Surrogate-model predictions for known or invented materials (not first-principles results).

## Ba2MgBiSb [Cmc21], Fe on Mg's site
ML-r²SCAN+rVV10 with HSE06 band edges results
remark: further charges may be stable
transition level above valence band (+1/0): 0.2 eV

## PbSc₂Te₄ [I-42d]
ML-DFT-r2SCAN results
electronic permittivity by r2SCAN: 15

## C8H8Bi2In [P-1]
ML-r²SCAN+rVV10 results
shear modulus: 9 GPa

## rocksaline MgMoN₂(10-12) on cubic Rb₂SnCl₆(110)
ML-r²SCAN+rVV10 with HSE06 band edges results
valence offset (film less substrate): 3.3 eV